Properties predicted by machine learning for known or invented materials:

With ML-r2SCAN+rVV10, we obtain for WSi2(110)/ML PtS2 an ideal work of separation (unrelaxed) of 1.43 J/m2.